# Surrogate-model predictions for possibly hypothetical materials (not calculations)

crystal; symmetry; case; functional; remark; (0/-) charge transition level above the VBM [eV]
GaPt2SbZr2; I-42d; N_Sb center; ML-hybrid DFT (HSE06); further charges may be stable; 0.62
O4SiZr; I41/a; Al_Zr center; ML-r²SCAN with HSE06 band edges; further charges may be stable; 1.18
F5O2Sn; C2; V_F center; ML-r²SCAN+rVV10 with HSE06 band edges; further charges may be stable; 2.92
BaGeS4Si; P21/m; V_S center; ML-hybrid DFT (HSE06); further charges may be stable; 2.88
LaPS4; I41/acd; Ge_S center; ML-hybrid DFT (HSE06); further charges may be stable; 2.28
CH6BeCl3P; Pc; B_C center; ML-DD-RSH-CAM; further charges may be stable; 5.51
MgN2Ti; P-3m1; V_N center; ML-hybrid DFT (HSE06); further charges may be stable; 1.48
AgInTeS; Cc; Mg on In's site; ML-r²SCAN+rVV10 with HSE06 band edges; further charges may be stable; 0.02
F5InNi; P212121; O_F center; ML-hybrid DFT (HSE06); further charges may be stable; 2.87
NaAcTeSe; R3m; Na on Ac's site; ML-r²SCAN+rVV10 with HSE06 band edges; further charges may be stable; 0.40
SrSb2O6; P-31m; O vacancy; ML-DD-RSH-CAM; further charges may be stable; 6.24
BaGa4O7; Pmn21; Mg_Ga center; ML-r²SCAN with HSE06 band edges; further charges may be stable; 1.27
O9ScTa3; Pnma; V_Ta center; ML-r²SCAN with HSE06 band edges; further charges may be stable; 1.46
Ba2GaGeN; P21/m; Al on Ge's site; ML-r²SCAN+rVV10 with HSE06 band edges; further charges may be stable; 0.18
LaOPZn; P4/nmm; N_O center; ML-DD-RSH-CAM; further charges may be stable; 0.02
LiBeP; P4/nmm; Li on Be's site; ML-DD-RSH-CAM; further charges may be stable; 0.02
B5NaO9Pb; P21/c; Bi_Pb center; ML-hybrid DFT (HSE06); further charges may be stable; 4.79
Na3Sc2InS6; C2/m; O on S's site; ML-DD-RSH-CAM; further charges may be stable; 3.42
HfNa2O7Si2; P-1; La_Hf center; ML-hybrid DFT (HSE06); further charges may be stable; 0.98
ordered Mg0.5Cd0.5Te; I-42d; Au_Cd center; ML-DD-RSH-CAM; further charges may be stable; 1.09
AlAs2Na3; P-1; As_i center; ML-r²SCAN+rVV10 with HSE06 band edges; further charges may be stable; 0.59
N8OSi6Sr; Imm2; V_N center; ML-hybrid DFT (HSE06); further charges may be stable; 3.81
BeCdS2; Pna21; Br_S center; ML-r²SCAN with HSE06 band edges; further charges may be stable; 3.37
argyrodite (Ag8GeS6); -; Al_Ge center; ML-r²SCAN with HSE06 band edges; further charges may be stable; 0.05
O8SiTi3; I-42m; Al_Ti center; ML-r²SCAN with HSE06 band edges; further charges may be stable; 0.87
O4PdSe; C2/c; F_O center; ML-hybrid DFT (HSE06); further charges may be stable; 1.28
BaZrO3; I4/mcm; Fe on Zr's site; ML-DD-RSH-CAM; further charges may be stable; 1.70
Bi3Ca5F; I4/mcm; O_F center; ML-r²SCAN+rVV10 with HSE06 band edges; further charges may be stable; 0.01
Li2S3SeV2; P3m1; Vac_V center; ML-r²SCAN+rVV10 with HSE06 band edges; further charges may be stable; 0.53
Cl2MgO6S2; P-3; V_O center; ML-DD-RSH-CAM; further charges may be stable; 6.99
Bi2BrO4Tb; P4/mmm; Te_Br center; ML-r²SCAN with HSE06 band edges; "further charges may be stable; 4f levels left out"; 1.31
AsPSiZn; I212121; Ni_Zn center; ML-r²SCAN with HSE06 band edges; further charges may be stable; 0.99